The following values are all machine-learning estimates of the named functional's results, rather than calculations or measurements. Some random noise has been added.

For the Vac_{Zr}-Pd_{Zr} associate in baddeleyite (zirconia), the pair binding energy for neutral pair from neutral constituents (positive means attraction) expected from ML-HSE06 hybrid DFT is 0.34 eV.
At the ML-HSE06 hybrid DFT level, the binding energy (positive if they attract) (between neutral defects) for a complex of F incorporated on the O sublattice and a Mn interstitial (F_O–Mnᵢ) in alpha-Al₂O₃ (R3̄c) is -0.57 eV.
Here the binding energy (energy released when two neutral defects form a neutral pair) for calcium occupying one Te site immediately neighbouring the O_Mo substitutional defect in 1L-MoTe<sub>2</sub> is given by ML-HSE06 hybrid DFT as 2.0 eV.
The predicted binding energy (positive if they attract) (between neutral defects) for interstitial Nb next to interstitial Zn in wurtzite ZnO (P63mc), using ML-HSE06 hybrid DFT, is about 0.6 eV.
